Surrogate-model predictions

monoclinic hafnia in P2_1/c, Na in an interstitial position next to the O self-interstitial
functional: estimated HSE06
remark: shallow levels aren't counted
(+1/−1) charge transition level above the VBM: 2.14 eV

alpha-quartz SiO2 in P3221, Te on O's site next to interstitial Na
functional: ML-HSE06
remark: shallow levels aren't counted
(+1/−1) charge transition level above the VBM: 6.06 eV

3C-silicon carbide in F-43m, Pd atom occupying a C lattice site next to Cr in an interstitial position
functional: estimated HSE06
remark: shallow levels aren't counted
(+1/0) charge transition level above the VBM: 1.28 eV

θ-aluminum oxide in C2/m, Si atom occupying an Al lattice site next to a Si atom occupying an O lattice site
functional: ML-estimated HSE06
remark: shallow levels aren't counted
(+1/0) charge transition level above the VBM: 3.34 eV